Values estimated by a neural network for known or invented materials:

NaTlAg2Te2 (P-3m1, no. 164) by ML-r2SCAN => r2SCAN-calculated gap in the absence of spin-orbit effects 0.7 eV
KCeI5 (C2/c, no. 15) by ML-r2SCAN => r2SCAN-calculated gap in the absence of spin-orbit effects 0.7 eV
Nb(TeO4)2Cl (C2, no. 5) by ML-r2SCAN => r2SCAN-calculated gap in the absence of spin-orbit effects 2.6 eV
Li28HI7N8Cl4 (R-3m, no. 166) by ML-r2SCAN => r2SCAN-calculated gap in the absence of spin-orbit effects 2.5 eV